Estimated by a model fitted to DFT

| Formula | Symmetry | System | Theory | Result |
|---|---|---|---|---|
| wurtzite GaN | P63mc | extra F atom between lattice sites directly beside substitutional Sr on the Ga site | ML-estimated HSE06 | binding energy (attraction positive) for Sr_Ga(-1) + F_i(-1) → Sr_Ga–F_i(-2) 0.31 eV |
| zinc-blende BAs | - | Co_i defect next to a single S atom replacing As | ML-predicted HSE06 | binding energy of the -1 complex 0.89 eV |
| monoclinic ZrO2 | P21/c | 1NN complex of a vacancy on the Zr sublattice with the N-on-O substitution | ML-predicted HSE06 | Fermi-level-dependent binding energy at the conduction band's bottom -0.85 eV |
| monoclinic HfO2 | P21/c | 1NN complex of K at an interstitial site with one Co atom in an interstitial position | surrogate HSE06 | binding energy for all-neutral constituents 0.95 eV |
| c-Si | - | substitutional Zr on the Si site paired with a single Na interstitial at nearest-neighbour distance | ML-HSE06 | binding energy in the neutral charge state 0.19 eV |
| fluorite CeO2 | - | silver at a cerium site next to the oxygen vacancy | ML-HSE06 | charge-conserving binding energy for Ag_Ce(0) + v_O(+2) → Ag_Ce–v_O(+2) 0.92 eV |
| zinc-blende GaSb | F-43m | Zn in place of one Ga atom next to interstitial Cu | surrogate HSE06 | binding energy of the neutral pair 1.12 eV |
| α-quartz SiO2 | P3221 | As-on-Si substitution and an interstitial Cu atom on neighbouring sites | ML-estimated HSE06 | energy released by the reaction As_Si(0) + Cu_i(+1) → As_Si–Cu_i(+1) 0.97 eV |
| HfZrO4 | Pc | W_Hf substitutional defect with the In-on-Hf substitution as its nearest neighbour, an ordered alloy | estimated HSE06 | binding energy, neutral complex from neutral partners 3.04 eV |
| zinc-blende SiGe | - | Br on Si's site next to Ga on Si's site, an ordered alloy | estimated HSE06 | stabilization energy of the pair in Br_Si(+3) + Ga_Si(-1) → Br_Si–Ga_Si(+2) 0.81 eV |
| cubic Y2O3 | - | Ag on Y's site next to Mg on Y's site | surrogate HSE06 | binding energy for Ag_Y(0) + Mg_Y(-1) → Ag_Y–Mg_Y(-1) 0.69 eV |
| quartz-type GeO2 | - | boron replacing a germanium atom paired with hafnium at a germanium site | surrogate HSE06 | binding energy (attraction positive) for B_Ge(-1) + Hf_Ge(0) → B_Ge–Hf_Ge(-1) 0.28 eV |
| cubic GaAs | - | Nb_Ga-Sn_Ga complex | ML-HSE06 | fixed-charge binding energy for Nb_Ga(0) + Sn_Ga(+1) → Nb_Ga–Sn_Ga(+1) 0.09 eV |
| cuprite (Cu2O) | - | substitutional Sr on the Cu sublattice paired with a Mn interstitial | estimated HSE06 | binding energy of the +3 complex -0.95 eV |
| rhombohedral LaAlO3 | - | substitutional Mg on the La sublattice next to substitutional Si on the La sublattice | ML-predicted HSE06 | binding energy (positive if they attract) (Mg_La(0) + Si_La(+1) → Mg_La–Si_La(+1)) 0.56 eV |
| 4H-SiC | - | one Bi atom in place of a host Si atom paired with a single Au atom replacing C at nearest-neighbour distance | ML-HSE06 | E_B (neutral) 2.35 eV |
| wurtzite ZnO | - | F on O's site next to P on O's site | ML-HSE06 | binding energy associated with F_O(+1) + P_O(-1) → F_O–P_O(0) 0.58 eV |
| wurtzite AlN | - | nearest-neighbor pair of a Se_N substitution and Ge substituting for Al | estimated HSE06 | binding energy of the -1 complex 1.3 eV |
| diamond-cubic Ge | Fd-3m | complex of B at a Ge site and a Zn_Ge substitution | ML-predicted HSE06 | binding energy of the pair in charge state -3 -0.6 eV |
| β-Ga2O3 | - | interstitial Li beside substitutional Sn on the Ga sublattice | ML-estimated HSE06 | binding energy in the neutral charge state -0.27 eV |
| beta-Si3N4 | P63/m | Zn_Si-Li_i pair | ML-estimated HSE06 | association energy for Zn_Si(-2) + Li_i(+1) → Zn_Si–Li_i(-1) 1.75 eV |
| 2H-WS2 | P63/mmc | Sn on W's site next to Ta on W's site | estimated HSE06 | association energy for Sn_W(-1) + Ta_W(-1) → Sn_W–Ta_W(-2) -0.54 eV |
| α-Al2O3 | R-3c | substitutional niobium on the aluminum sublattice next to an oxygen interstitial | ML-estimated HSE06 | defect-pair binding energy for Nb_Al(+1) + O_i(-1) → Nb_Al–O_i(0) 3.17 eV |
| crystalline InGaZnO4, with Ga and Zn ordered in rows | - | complex of a Hf_In substitution and a S_O substitution | ML-estimated HSE06 | binding energy (positive if they attract) (between neutral defects) -0.15 eV |
| wurtzite BeO | - | Zn_Be-F_i complex | surrogate HSE06 | fixed-charge binding energy (q = -5) -0.36 eV |
| 2H-MoS2 | P63/mmc | nearest-neighbour pair of Al on the Mo sublattice and the I_S substitutional defect | ML-estimated HSE06 | fixed-charge binding energy (q = -2) 1.58 eV |
| rutile SnO2 | - | Al on the Sn site beside Ag substituting for Sn | ML-HSE06 | binding energy of the 0 complex 1 eV |
| zinc-blende ZnS | F-43m | Cu_i defect directly beside the Y_Zn substitutional defect | surrogate HSE06 | binding energy for all-neutral constituents 1.51 eV |
| CuAu-type InGaAs2 | - | nearest-neighbor pair of bromine replacing an arsenic atom and an Al_In substitution, an ordered alloy | ML-HSE06 | stabilization energy of the pair in Al_In(0) + Br_As(+2) → Al_In–Br_As(+2) -0.07 eV |
| bulk 2H-WSe2 | - | F on Se's site next to Ga on W's site | ML-HSE06 | binding energy (attraction positive) for F_Se(+1) + Ga_W(-2) → F_Se–Ga_W(-1) 1.72 eV |
| zinc-blende InP | F-43m | B on In's site next to N on P's site | ML-HSE06 | binding energy for E_F pinned at mid-gap -0.3 eV |
| periclase (MgO) | - | Y substituting for Mg and the F-on-O substitution on neighbouring sites | ML-estimated HSE06 | binding energy (attraction positive) for F_O(+1) + Y_Mg(0) → F_O–Y_Mg(+1) 0.19 eV |